At the ML-r2SCAN+rVV10 level, LiBa4Al3 (space group #25) shows an enthalpy of formation of -0.14 eV atom⁻¹.

According to ML-DFT (r2SCAN), SbMo6Ir9Rh11 (space group Cm) has an enthalpy of formation of -0.26 eV atom⁻¹.

At the ML-DFT (r2SCAN) level, BaMg3Ru3AlBi (space group #2) shows an enthalpy of formation of -0.24 eV atom⁻¹.

At the ML-DFT (r2SCAN) level, Co4CrC5 (space group #87) shows an enthalpy of formation of 0.26 eV atom⁻¹.